Learned estimates of DFT results for real and hypothetical materials (not simulated directly)

Q: What does ML-DFT-r2SCAN give for a dilute Cu solute in Co in P4132?
A: The ΔH_sol (elemental solute reference) is 0.4 eV.